Surrogate-model predictions for possibly hypothetical materials

hexagonal CoTa4Se8 (0001) surface (P6_3/mmc, hexagonal); ML-RPBE; RPBE ΔE_ads(*N) 1.02 eV
CoIr3Ga4 (I4/mmm), (101) surface; an ML model of the study of adsorption in HSE06+D4 (starting from r2SCAN's structures); adsorption energy ΔE_N calculated with HSE06+D4 0.34 eV
Fe2SiO4 (P-42m), (001) surface; ML-DFT-r2SCAN; ionisation energy 4.11 eV
Ce8Ti2FeSb5 (P-3m1); ML-DFT-r2SCAN; ΔHf -0.79 eV atom⁻¹
film of Ir(111) on Si3N4(10−10) (β-silicon nitride type); ML-r2SCAN+rVV10 with HSE06 band edges; ΦBn 3.98 eV
tetragonal La2CuO4 (I4/mmm, tetragonal); ML-DFT-r2SCAN; mean linear CTE at room temperature 11.1 ppm/K
AuZn(100)/RuSi(100) interface; ML-r2SCAN+rVV10 (remark: this method failed a lab check); W_sep 3.01 J/m^2
hexagonal Ca3La3In9Ge13 (P6_3/mmc, hexagonal); ML-DFT-r2SCAN; bulk modulus K 57 GPa
triclinic Dy2Cu(TiO4)2(TeO3)2 (0 1 0) surface (P-1, triclinic), from the bulk band edges; ML-DFT-HSE06 (remark: 4f levels left out); ionisation energy 8.08 eV
amorphous Ga0.08Ge0.26Te0.66; ML-DFT-HSE06 (remark: a learned potential made the glass); predicted bandgap energy with band tails omitted 1.26 eV
BaBr2(100)/CdP2(100) interface; ML-r2SCAN+rVV10 (remark: this method failed a lab check); W_sep 0.40 J/m^2
O-doped Al at 800 K; ML-DFT-r2SCAN; free energy change per solute atom on segregation from the bulk to grain boundaries -0.30 eV
CoPtAl (Cmcm); ML-r2SCAN, quasi-harmonic to first order; r2SCAN-calculated average linear thermal expansivity at room temperature 10.8 ppm/K
monoclinic CuPt2S4 (P2/m, monoclinic); ML-DFT-r2SCAN; ε(0) 18.4
tetragonal Y3TiAg9 (I-4m2, tetragonal); ML-DFT-r2SCAN (remark: without LO-TO splitting); ω_max(Γ) 200 cm-1
amorphous SiKCaOxNy (Si:K:Ca = 65:23:12, O:N = 63:37); ML-r2SCAN+rVV10 (remark: a learned potential made the glass); density (d) 2.67 g/cm3
rhombohedral NbReO6 (R3, rhombohedral); ML-DFT-r2SCAN; ion-clamped dielectric constant 5.13
monoclinic MgNi26Pd2In8Al3N8 (0 0 1) surface (Pm, monoclinic); an ML model of the study of adsorption in HSE06+D4 (starting from r2SCAN's structures); adsorption energy ΔE_H calculated with HSE06+D4 -0.47 eV
orthorhombic Sc2Ge3 (Cmce, orthorhombic); ML-DFT-r2SCAN; ħω_p 3.48 eV
cubic Rh (Fm-3m, cubic), dilute solid solution of copper; ML-DFT-r2SCAN; enthalpy of solution from the pure element 0.30 eV
In0.1875Al0.125Ga0.6875As/Al0.125Ga0.875As0.25P0.75 heterojunction, coherently strained to (001)-oriented GaAs; ML-HSE06+SOC (remark: this method failed a lab check); valence band step from Al0.125Ga0.875As0.25P0.75 to In0.1875Al0.125Ga0.6875As 0.28 eV
rhombohedral GeN3 (R-3m, rhombohedral); ML-r2SCAN+rVV10, quasi-harmonic to first order; r2SCAN-calculated average linear thermal expansivity at room temperature 16.6 ppm/K
amorphous SiAlOxNy (Si:Al = 61:39, O:N = 81:19); an ML model of a learned potential; mass per unit volume 2.61 g/cm3
monoclinic Li2W(MoO4)2 (P2_1/c, monoclinic); ML-DFT-HSE06; predicted band gap Eg 1.25 eV
orthorhombic GeClF (1 1 0) surface (Pnma, orthorhombic), from the bulk band edges; ML-DFT-r2SCAN; ionisation energy 6.92 eV
CsH2 (C2/m); ML-r2SCAN+rVV10; conduction-band effective mass 0.80 mₑ
Na(100)/MnSb(10-10) interface; ML-r2SCAN+rVV10 (remark: this method failed a lab check); W_sep 1.12 J/m^2
Ga0.8125In0.1875Sb/In0.4375Al0.5625As0.375Sb0.625 heterojunction, coherently strained to (001)-oriented InP; ML-HSE06+SOC (remark: this method failed a lab check); valence band step from In0.4375Al0.5625As0.375Sb0.625 to In0.1875Ga0.8125Sb 0.51 eV
amorphous SiO2/HfO2 with an oxide layer of 75% Sc and 25% Ga; ML-DFT-r2SCAN (remark: a learned potential made the glass; this method failed a lab check; the HfO2 is largely crystalline); threshold voltage shift ΔVth -0.092 V
ZrSi2(010) contact on Cu2CdSnTe4(001); ML-r2SCAN+rVV10 with HSE06 band edges (remark: this method failed a lab check); ΦBn 0.20 eV
BaV2(P2O7)2 (P-1); ML-r2SCAN+U (remark: without LO-TO splitting); ω_max(Γ) 1237 cm-1
monoclinic Na3CuAg2As2 (C2/m, monoclinic); ML-r2SCANh; ΔHf -0.37 eV atom⁻¹